Approximate values from a learned model for real and hypothetical materials

At the ML-DFT-r2SCAN level, Cu₁₂ZnGe₃ (#123) shows a longitudinal sound speed of 4.90 km/s.
At the ML-DFT-r2SCAN level, Ba3B2Ge2 (Immm) shows a longitudinal sound speed of 3.54 km/s.
At the ML-r2SCAN+rVV10 level, Ge2IrS6 (C2/m) shows a longitudinal sound speed of 3.77 km/s.
According to ML-r2SCAN+U+rVV10, Mn(AsH₆)₂ (#2) has a longitudinal sound speed of 3.06 km/s.